| Formula | Space group | Case | Theory | Remark | Result |
|---|---|---|---|---|---|
| orthorhombic Fr2Ba3As8 | Fdd2 | - | ML-DFT-r2SCAN | - | heat of formation -0.85 eV/atom |
| Sr7Cu2Ga | Pmmn | - | ML-DFT-r2SCAN | - | predicted band gap 0.00 eV |
| orthorhombic CaBe2As2 | Pnma | Cu_Be defect, in the growth that favours it most | ML-r²SCAN+rVV10 with HSE06 band edges | further charges may be stable | E_form (E_F at midgap) -0.03 eV |
| hexagonal Sm6PaBi3B6O28 | P6_3/m | (11-20) slab | ML-DFT-r2SCAN | - | surface formation energy 1.08 J/m^2 |
| a-Ga24Ag4Sb19Se53 (at.%) | - | - | ML-r²SCAN+rVV10 | a learned potential made the glass | formation energy E_f -0.40 eV/atom |
| body-centered cubic Ta | - | silver dissolved at low concentration | ML-DFT-r2SCAN | - | enthalpy of dissolution of the solute from its elemental form 1.00 eV |
| triclinic C13H16N2O5 | P-1 | - | ML-r²SCAN and r²SCAN+rVV10 | - | static ε_r 4.19 |
| monoclinic Hf6BiMoO5 | P2_1 | (10-1) slab | ML-BEEF-vdW, on RPBE's structures | - | BEEF-vdW adsorption energy of CO -1.79 eV |
| hexagonal Si3P2O9 | P6_3/m | - | ML-HSE06+D3 | - | heat of formation -2.56 eV/atom |
| triclinic Sc3Ge6SbTe12 | P-1 | (110) slab | ML-r²SCAN+rVV10 | - | ionisation energy 4.98 eV |
| film of Ca3Y on a-ZrO2, interfacial oxygen 4.5 nm⁻² | - | - | ML-DFT-r2SCAN | a learned potential made the glass; this method failed a lab check | effective work function (EWF) 3.50 eV |
| AlAs0.4375P0.5625/Al0.625Ga0.375As on InP(110) | - | - | ML-HSE06 with spin–orbit coupling | this method failed a lab check | conduction band offset E_c(Al0.625Ga0.375As) − E_c(AlAs0.4375P0.5625) 0.25 eV |
| two-layer Ta2GaTe6 | - | - | ML-r²SCAN+rVV10 | this method failed a lab check | W_sep 0.337 J/m^2 |
| trigonal CdLi2S2 | P-3m1 | (0001) slab | ML-DFT-r2SCAN | - | surface formation energy 0.36 J/m^2 |
| monoclinic P3TiO7 | P2_1/m | - | ML-r²SCAN+U | - | m_e* 7.4 mₑ |
| monoclinic MoMn3AlAs4 | Pm | (10-1) slab | ML-r²SCAN+rVV10 | - | surface formation energy 1.07 J/m^2 |
| tetragonal Cu2Si2O5 | I422 | - | ML-r²SCAN+U | - | heat of formation -2.15 eV/atom |
| cubic ScWRu2 | Fm-3m | (110) slab | ML-DFT-r2SCAN | - | E_vac − E_F 4.28 eV |
| rhombohedral Sr4ZrO6 | R-3c | - | ML-r²SCAN0 | - | predicted band gap 6.48 eV |
| film of crystalline HfTaN2 on a-Al2O3, interfacial oxygen 4.5 nm⁻² | - | - | ML-DFT-r2SCAN | a learned potential made the glass | unrelaxed work of adhesion 4.54 J/m^2 |
| monoclinic SrLaMgTaO6 | Pc | Mn_Mg defect | ML-r²SCAN with HSE06 band edges | further charges may be stable | (1+/0) CTL above the VBM 3.01 eV |
| amorphous Si56Zn44 oxide | - | - | an ML model of a learned potential | - | mass density (ρ) 2.92 g/cm3 |
| a-Si0.55Al0.45O1.25N0.35 | - | - | ML-DFT-r2SCAN | a learned potential made the glass | energy of formation -2.52 eV/atom |
| Pm-3m YAg(111) on P63/mmc Ti3Al(0001) | - | - | ML-r²SCAN+rVV10 | this method failed a lab check | ideal work of separation 2.64 J/m^2 |
| film of crystalline AlTaN2 on a-HfO2 | - | - | ML-DFT-r2SCAN | a learned potential made the glass; this method failed a lab check | effective work function (EWF) 3.94 eV |
| monoclinic La2Ag2As3 | C2/m | (40-1) slab | ML-RPBE | - | E_ad of H using RPBE 0.02 eV |
| Ba3HfF10 | Cmcm | Al on Hf's site | ML-DFT-HSE06 | further charges may be stable | (0/1-) CTL above the VBM 2.24 eV |
| AlAs/AlAs on AlAs(001) | - | - | ML-HSE06 with spin–orbit coupling | this method failed a lab check | conduction band offset E_c(second layer) − E_c(first layer) 0.00 eV |
| tetragonal Ir2PtGe7 | I4/mmm | - | ML-DFT-r2SCAN | - | G 51 GPa |
| orthorhombic Na2AgSbS4 | Pnn2 | Sr_Ag defect, in the growth that favours it most | ML-r²SCAN+rVV10 with HSE06 band edges | further charges may be stable | E_form (E_F at midgap) 1.35 eV |
| MoNi4/Si(111), with Bi segregation | - | - | ML-r²SCAN with HSE06 band edges | this method failed a lab check | electron injection barrier 0.46 eV |
| C8H4MnO4 | P2/c | C on Mn's site | ML-r²SCAN with HSE06 band edges | further charges may be stable | (1+/0) CTL above the VBM 1.00 eV |